Machine-learning estimates, not calculations

{"compound": "tetragonal Ta4N5(001) grown on cubic V3Sn(100)", "method": "ML-predicted r2SCAN+rVV10", "interfacial work of separation [J m⁻²]": 3.3}
{"compound": "tetragonal MoO2(100) grown on tetragonal ThOSe(001)", "method": "ML-predicted r2SCAN+rVV10", "remark": "this method failed a lab check: work of separation", "interfacial work of separation [J m⁻²]": 0.3}